Learned estimates of DFT results for known or invented materials

Ba3MgO4 (#26), v_Mg migration, ion charge: 2, path: the easiest
functional: ML-HSE06 on a learned potential's paths
migration barrier: 2.37 eV